These calculated values have been blurred a little, so none is exact.

Going by approximate r2SCAN, the binding energy (positive if they attract) (Al_Hf(-1) + v_O(+2) → Al_Hf–v_O(+1)) for the v_O-Al_Hf complex in m-HfO₂ should be about 1.14 eV.
As for Au migration by the interstitial mechanism in Y2O3 (Ia-3, bixbyite, charge +1), the migration barrier (in all three dimensions) with approximate HSE06 comes out at 0.54 eV.
Based on approximate HSE06, the migration barrier (in all three dimensions) for Ta interstitial migration in Si (+1 charge state, unpaired electrons: 2) is estimated at 2.53 eV.
For a RhSn₂/4H-SiC (000-1) Schottky contact (remark: this method failed its lab check), the approximate r²SCAN with HSE06 band edges electron barrier is 1.26 eV.
Here the hole barrier for single-layer PtTe₂ on a Sb (0001) electrode (remark: this method failed a lab check: a barrier's change between two contacts, against spectra) is given by approximate r²SCAN+rVV10 with HSE06 band edges as 0.15 eV.
The approximate HSE06 number for the transition level below conduction band (+1/-1) of the N_O-C_O complex in monoclinic Ga₂O₃ is about 1.51 eV.
